Surrogate-model predictions:

We ran ML-r2SCAN, quasi-harmonic to first order on CoSe2 in Pnnm and found that its average linear CTE at 300 K (r2SCAN) is 11.9 ×10⁻⁶ K⁻¹.
We ran ML-DFT-r2SCAN on crystalline Cr3Ni on amorphous Al2O3 with 4.5 O/nm² between them (remark: a learned potential made the glass; this method failed a lab check) and found that its effective work function (EWF) is 4.76 eV.
We ran ML-DFT-r2SCAN on amorphous TiO2–TeO2 (75 mol% TiO2, 25 mol% TeO2) (remark: a learned potential made the glass) and found that its predicted band gap including tail states is 2.50 eV.
We ran an ML model of the study of adsorption in HSE06 (starting from r2SCAN's structures) on a (001)-oriented surface of CaCoLa in C2/m and found that its HSE06 ΔE_ads(O) is -2.29 eV.
When CuSc4Zn in P4/mcc is calculated with ML-DFT-r2SCAN, the predicted band gap Eg is 0.00 eV.
When a (201)-oriented surface of La4Pt2Rh in C2/m is calculated with ML-DFT-r2SCAN, the specific surface energy is 0.74 J m-2.
When SbSrAgS4 in P21/m is calculated with ML-DFT-HSE06, the predicted band gap Eg is 1.99 eV.
We ran ML-r2SCAN0 on K3ReO5 in P-421m and found that its heat of formation is -1.93 eV per atom.
We ran an ML model of a dielectric-dependent hybrid with spin–orbit coupling on the β-Ga2O3–β-In0.5Al0.5GaO3 heterointerface grown on β-Al0.25In0.25Ga1.5O3(010) (remark: this method failed a lab check) and found that its Ev(β-Ga2O3) - Ev(β-Al0.5In0.5GaO3) is -0.19 eV.
When GeN8P4Sn in Pc is calculated with ML-DFT-HSE06, the predicted band gap Eg is 3.95 eV.
We ran ML-BEEF-vdW, on RPBE's structures on a (112)-oriented surface of AuBa4Cu3 in Pmm2 and found that its adsorption energy ΔE_H calculated with the BEEF-vdW functional is -0.43 eV.
When largely disordered Zn3Pt on amorphous Al2O3 is calculated with ML-DFT-r2SCAN (remark: a learned potential made the glass; this method failed a lab check), the effective work function (EWF) is 4.14 eV.